Machine-learning estimates, not calculations

When the first-neighbour pair formed by Ga on the C sublattice and the H_i defect in 4H-SiC [P63mc] is calculated with ML-HSE06 (remark: shallow levels aren't counted), the transition level above valence band (0/-2) is 2.72 eV.
When one F atom in an interstitial position as a nearest neighbour of the Hf-on-Ga substitution in cubic GaAs is calculated with ML-predicted HSE06, the binding energy of the neutral pair is 1.92 eV.
We ran ML-HSE06 on a complex of a Ca atom occupying a Hf site and Fe on the Hf site in monoclinic HfO2 [P21/c] and found that its equilibrium binding energy at the host's own trapped hole's level is 0.49 eV.
We ran surrogate r2SCAN on Si in interstitial configuration [-2] in α-Al2O3 and found that its diffusion barrier is 1.88 eV.
We ran ML-HSE06 on the Be_Ga-Se_O complex in β-Ga2O3 [C2/m] (remark: shallow levels aren't counted) and found that its +3/+1 level, VBM-referenced is 1.49 eV.
When a Cd atom occupying a Ga site paired with Zn replacing a Ga atom in wurtzite GaN [P63mc] is calculated with estimated HSE06, the pair binding energy at total charge +1 is 0.43 eV.
We ran ML-HSE06 on the nearest-neighbour configuration of an extra Li atom between lattice sites and the Cl interstitial in diamond cubic Si [Fd-3m] and found that its binding energy (positive if they attract) (Cl_i(0) + Li_i(+1) → Cl_i–Li_i(+1)) is 0.36 eV.
When migration of the vanadium interstitial in monoclinic ZrO2 (+3 charge state) is calculated with estimated DFT (r2SCAN), the migration barrier is 2.35 eV.
We ran ML-predicted HSE06 on a nearest-neighbor pair of substitutional B on the Al sublattice and As substituting for N in wurtzite AlN [P63mc] and found that its binding energy (attraction positive) for As_N(+3) + B_Al(+1) → As_N–B_Al(+4) is 1.94 eV.